Within ML-r²SCAN, cubic Ca6HfO8 in Fm-3m, cubic (for T = 300 K) is found to have a median lifetime (heat carriers) of 13.3 ps.
monoclinic C9H10N4O3 in Cm, monoclinic (for T = 300 K) was studied in ML-r²SCAN, where its median lifetime (heat carriers) equals 4.2 ps.
Within ML-r2SCAN+U, MgRuIn2O6 in P21/c (at 300 K) is found to have a median lifetime (heat carriers) of 12.5 ps.
monoclinic Pr3Si2S8Cl in C2/c, monoclinic (for T = 300 K) was studied in ML-r²SCAN, where its median lifetime (heat carriers) equals 9.6 ps.
tetragonal YB2O4I in P4/mmm, tetragonal (for T = 300 K) was studied in ML-r²SCAN, where its median lifetime (heat carriers) equals 2.70 ps.
Within ML-r²SCAN, V3F8 in P21/c (at 300 K) is found to have a median lifetime (heat carriers) of 6.0 ps.
monoclinic Er5Ru2O12 in Cm, monoclinic (for T = 300 K) was studied in ML-r²SCAN, where its median lifetime (heat carriers) equals 24.9 ps.
monoclinic SrNi2(TeO3)2Cl2 in P21, monoclinic (for T = 300 K) was studied in ML-r²SCAN, where its median lifetime (heat carriers) equals 8.7 ps.